Surrogate-model predictions

| Formula | Functional | Remark | W_sep [J/m2] |
|---|---|---|---|
| cubic CoAl(110) on trigonal ZrSe₂(0001) | ML-estimated r²SCAN+rVV10 | this method failed a lab check: work of separation | 0.89 |
| orthorhombic Ag₂BaSnS₄(010) on rhombohedral Bi₂Se₃(0001) | ML-estimated r²SCAN+rVV10 | - | 0.25 |
| Pmc21 ScAlN2(010) [wurtzite (10-10)] on Pnnm FeP2(010) | ML-estimated r²SCAN+rVV10 | - | 2.38 |
| cubic Co₂MnSi(110) on tetragonal CuInSe₂(110) | ML-estimated r²SCAN+rVV10 | this method failed a lab check: work of separation | 1.84 |
| Pm-3m K3OI(100) on Fm-3m PbSe(111) | ML-estimated r²SCAN+rVV10 | - | 0.98 |
| hexagonal WSe₂(0001) on monoclinic NdS₂(100) | ML-estimated r²SCAN+rVV10 | - | 0.37 |
| polar orthorhombic ZrO₂(100) on β-TeO₃(01-12) | ML-estimated r²SCAN+rVV10 | - | 2.74 |
| P63/mmc Ho(10-10) on P63/mmc Ti2AlC(0001) | ML-estimated r²SCAN+rVV10 | - | 3.07 |
| P-62m TaN(10-10) on P-3m1 HfTe2(0001) | ML-estimated r²SCAN+rVV10 | - | 1.36 |
| C49 ZrSi₂(021) on orthorhombic Sr₂Sn(001) | ML-estimated r²SCAN+rVV10 | this method failed a lab check: work of separation | 1.46 |
| cubic Ge(111) on monoclinic Y₂Si₂O₇(010) | ML-estimated r²SCAN+rVV10 | - | 0.69 |
| tetragonal LaCuOSe(100) on cubic InP(100) | ML-estimated r²SCAN+rVV10 | - | 0.94 |
| Ti(0001)/Li₂O(111) (antifluorite structure) | ML-estimated r²SCAN+rVV10 | this method failed a lab check: a work of adhesion's change between two substrates | 1.07 |
| CrSi2-type TaGe₂(10-10) on cubic TiC(100) | ML-estimated r²SCAN+rVV10 | - | 2.32 |
| hexagonal Zr(0001) on CrB-type NiB(111) | ML-estimated r²SCAN+rVV10 | - | 4.35 |
| Im-3m Cs(110) on Pnna GeAsSe(001) | ML-estimated r²SCAN+rVV10 | this method failed a lab check: work of separation | 0.68 |
| rock-salt ThGe(100) on tetragonal CdGeAs₂(101) | ML-estimated r²SCAN+rVV10 | this method failed a lab check: work of separation | 1.13 |
| L12-ordered CuAu₃(110) on cubic Sc₄C₃(110) | ML-estimated r²SCAN+rVV10 | this method failed a lab check: work of separation | 3.04 |
| P4/mbm V3B2(110) on Pm-3n V3Ge(110) | ML-estimated r²SCAN+rVV10 | - | 6.44 |
| Im-3m V(100) on Pmn21 Te2SO7(010) | ML-estimated r²SCAN+rVV10 | this method failed a lab check: work of separation | 1.25 |
| cubic ZrMo₂(110) on hexagonal Mg(0001) | ML-estimated r²SCAN+rVV10 | - | 2.67 |
| face-centered cubic Au(100) on tetragonal BAsO₄(100) | ML-estimated r²SCAN+rVV10 | this method failed a lab check: work of separation | 0.44 |
| hexagonal Ru(0001) on cubic Fe₄N(111) | ML-estimated r²SCAN+rVV10 | - | 5.57 |
| P-3m1 SrMg2As2(0001) on F-43m GaP(111)B | ML-estimated r²SCAN+rVV10 | - | 1.21 |
| hexagonal AlB₂(10-12) on hexagonal Zr₅Al₃C(10-10) | ML-estimated r²SCAN+rVV10 | - | 3.33 |
| Fm-3m TiN(100) on R-3m NaInSe2(01-12) | ML-estimated r²SCAN+rVV10 | this method failed a lab check: work of separation | 0.54 |
| cubic GaN(110) on tetragonal AuI(001) | ML-estimated r²SCAN+rVV10 | - | 0.3 |
| Fd-3m ZrMo2(111) on P4/mmm CoPt(100) | ML-estimated r²SCAN+rVV10 | - | 5.06 |
| trigonal BaZnO₂(10-10) on cubic CeO₂(111) | ML-estimated r²SCAN+rVV10 | - | 1.24 |
| hexagonal WS₂(0001) on ε-GaSe(0001) | ML-estimated r²SCAN+rVV10 | - | 0.26 |
| cubic LuRh₂(110) on cubic CdSe(110) | ML-estimated r²SCAN+rVV10 | this method failed a lab check: work of separation | 1.89 |
| rhombohedral Sb(01-15) on trigonal MgI₂(0001) | ML-estimated r²SCAN+rVV10 | this method failed a lab check: work of separation | 0.17 |